1. CdP₂O₆La₂H₆ (No. 2), (1 0 0) surface plane: ML-r2SCAN+rVV10 ionization potential (IP) 6.04 eV
2. BaSr₂Y₆O₁₂ (No. 174): ML-r²SCAN static relative permittivity 21.1
3. Co₂CdCaSe₂S₂ (No. 5), T/K = 300: ML-r²SCAN monoisotopic lattice thermal conductivity 2.22 W/m·K
4. ErLuAl₂O₆ (No. 26): ML-r²SCAN static relative permittivity 16.0